Predictions of a model fitted to DFT for possibly hypothetical materials

With ML-r2SCAN+rVV10, we obtain for trigonal Nb$_2$Se$_3$S (P3m1) an electrical resistivity times electron MFP of 57.4 ×10⁻¹⁶ Ω m².
With ML-DFT (r2SCAN), we obtain for monoclinic Sc$_2$Ta$_4$Al$_3$C$_3$ (C2/c) an electrical resistivity times electron MFP of 24.8 ×10⁻¹⁶ Ω m².
Calculations on tetragonal Sr$_4$AuSn (P4/mmm) with ML-DFT (r2SCAN) yield an electrical resistivity times electron MFP of 32.5 ×10⁻¹⁶ Ω m².
With ML-r2SCAN+rVV10, we obtain for monoclinic La$_6$Ge$_3$TeSe$_2$ (C2/m) an electrical resistivity times electron MFP of 156 ×10⁻¹⁶ Ω m².
With ML-DFT (r2SCAN), we obtain for monoclinic Mg$_7$Zn$_4$Cu$_{20}$Sn (P2$_1$/c) an electrical resistivity times electron MFP of 12.4 ×10⁻¹⁶ Ω m².
With ML-DFT (r2SCAN), we obtain for TiAlIn (P4/nmm) an electrical resistivity times electron MFP of 16.7 ×10⁻¹⁶ Ω m².
Calculations on tetragonal TmHfMg$_2$ (P4/mmm) with ML-DFT (r2SCAN) yield an electrical resistivity times electron MFP of 17.8 ×10⁻¹⁶ Ω m².
Calculations on tetragonal RhMg$_2$Bi$_2$ (I4/mmm) with ML-r2SCAN+rVV10 yield an electrical resistivity times electron MFP of 16.2 ×10⁻¹⁶ Ω m².